Compound, Space group, Method, Interband ε2 (1.5 eV)
Pt3CuTe4, "P-43m, No. 215", ML-r²SCAN, 14